Machine-learning estimates for materials that may not exist (not first-principles results).

ML-r2SCAN with HSE06 band edges run on ScH2 on ZnO(0001) (remark: this method failed a lab check) finished: φBn = -0.39 eV
ML-r2SCAN+rVV10 with HSE06 band edges run on Cu3VS4(100) with a SnF3(100) overlayer finished: valence band discontinuity ΔEv (positive if higher in the film) = -2.20 eV